Neural-network predictions (not calculations)

Within ML-r2SCAN, Ca3(BO3)P (space group P63/mmc) (temp. 300 K) is found to have a median speed (heat carriers) of 3.64 km/s. SrBiO(PO4) (space group P-1) (at 300 K) was studied in ML-r2SCAN, where its median speed (heat carriers) equals 2.25 km/s.